orthorhombic Sr<sub>4</sub>RhTaO<sub>8</sub> [Cmmm], Ho on the Sr site (Ho<sub>Sr</sub>); ML-r2SCAN with HSE06 band edges (remark: further charges may be stable; 4f levels left out); charge-state transition level (+/0) referenced to the VBM: 2.81 eV
HgCdSeS [R3m], Cu on Cd's site; ML-DD-RSH-CAM (remark: further charges may be stable); charge-state transition level (+/0) referenced to the VBM: 0.26 eV
cubic calcium monotelluride [Fm-3m], Te vacancy (V<sub>Te</sub>); ML-r2SCAN+rVV10 with HSE06 band edges (remark: further charges may be stable); charge-state transition level (+/0) referenced to the VBM: 1.85 eV
orthorhombic Nd<sub>2</sub>TiO<sub>5</sub> [Pnma], Nb on the Ti site (Nb<sub>Ti</sub>); ML-HSE06 (remark: further charges may be stable; 4f levels left out); charge-state transition level (+/0) referenced to the VBM: 4.19 eV